These calculated values have been blurred a little, so none is exact

crystal	space group	case	theory	remark	result
3C-SiC	-	S on Si moving with a neighbouring V_Si in the 0 charge state, unpaired electrons: 2	approximate r2SCAN	-	hopping barrier for long-range diffusion (in all three dimensions) 4.48 eV
germanium	-	He atom at an interstitial site carrying total charge 0	approximate HSE06	-	long-range migration barrier (in all three dimensions) 0.06 eV
β-Ga2O3	C2/m	single Fe atom replacing Ga adjacent to the Be-on-Ga substitution	approximate HSE06	-	0/-1 level relative to the VBM 1.69 eV
monoclinic ZrO2	-	Nb on Zr's site next to Sr on Zr's site	approximate HSE06	the host may rearrange around Nb_Zr–Sr_Zr(+2); a lower state of Nb_Zr–Sr_Zr(+2) may be missing; the host may rearrange around Nb_Zr–Sr_Zr(+1)	(+2/+1) level measured from the valence band maximum 0.65 eV
A-type La2O3	-	F on O's site next to a vacancy of O	approximate HSE06	a level of v_O(-1) may be missing	energy lowering upon pairing, F_O(-1) + v_O(-1) → F_O–v_O(-2) 0.4 eV
alpha-quartz SiO2	-	Si vacancy next to the Sn_Si substitutional defect	approximate HSE06	Sn_Si–v_Si(-1) can rearrange into a lower defect; Sn_Si–v_Si can rearrange into a lower defect	binding energy when E_F lies at mid-gap 2.24 eV
monoclinic HfO2	-	Ti on the Hf sublattice immediately neighbouring an interstitial F atom	approximate HSE06	Ti_Hf–F_i can rearrange into a lower defect; F_i can rearrange into a lower defect	complex binding energy, Ti_Hf(0) + F_i(-1) → Ti_Hf–F_i(-1) 0.31 eV
cuprite Cu2O	-	Mg occupying one Cu site directly beside Zn occupying one Cu site	approximate HSE06	the host may rearrange around Mg_Cu–Zn_Cu(0)	binding energy (positive if they attract) (between neutral defects) 1.44 eV
wurtzite GaN	-	nearest-neighbour configuration of the Ga interstitial and a single Mn atom replacing Ga	approximate HSE06	Mn_Ga–Ga_i(+1) has rearranged away from the named sites	pair binding energy for a Fermi level at the conduction band's bottom 1.51 eV
Al2O3	C2/m	+1 state of F_O bound to a nearest-neighbour O vacancy, θ-phase	approximate r2SCAN	At the highest saddle the closed shell isn't the lowest electronic state	long-range migration barrier (along [0 1 0]) 4.12 eV
silicon	-	aluminum on the silicon site next to a silicon interstitial	approximate HSE06	Al_Si–Si_i(+1) has rearranged away from the named sites	binding energy (positive if they attract) (between neutral defects) 1.86 eV
2H-WS2	P63/mmc	Re replacing a W atom	approximate HSE06	the donor level of Re_W is probably too deep	ε(0/-1) − E_V 1.72 eV
diamond	-	nearest-neighbor pair of a P atom occupying a C site and a Be_C substitution	approximate HSE06	-	binding energy (positive if they attract) (Be_C(0) + P_C(+1) → Be_C–P_C(+1)) 1.86 eV
2H-MoS2	P63/mmc	Cl_S-H_i pair	approximate HSE06	-	equilibrium binding energy at the conduction band's bottom 0.52 eV
GeO2	P3121	Pt(i) with charge +2, α-quartz	approximate HSE06	-	rate-limiting migration barrier (along [0 0 1]) 1.07 eV
BN	-	interstitial Ge in charge state +2, zinc-blende	approximate HSE06	-	migration barrier (in all three dimensions) 5.01 eV
wurtzite AlN	P63mc	substitutional Ga on the Al site and the N vacancy on neighbouring sites	approximate HSE06	-	transition level above valence band (+1/0) 4.22 eV
ZrSiO4	-	interstitially diffusing P with charge +5, zircon-type	approximate r2SCAN	r2SCAN's barrier changed by -0.30 eV from the smaller supercell to the larger, so it may not be converged in the cell's size; In r2SCAN a form with the displaced host atom further from the guest, or the host further rearranged, lies up to 0.6 eV below the lowest compact form	migration barrier (along [0 0 1]) 1.87 eV
HfSiO4	I41/amd	complex of fluorine at an oxygen site and fluorine on the oxygen site	approximate HSE06	the host may rearrange around F_O–F_O(-2); the host may rearrange around F_O(-1)	binding energy of the pair in charge state -2 -0.63 eV
Si2N2O	Cmc21	diffusing Li interstitials carrying total charge +1, orthorhombic	approximate HSE06	-	long-range migration barrier (along [0 0 1]) 0.15 eV
rutile SnO2	-	nearest-neighbour pair of a single Zn atom replacing Sn and the Al-on-Sn substitution	approximate HSE06	-	pair binding energy (Al_Sn(-1) + Zn_Sn(-1) → Al_Sn–Zn_Sn(-2)) 0.31 eV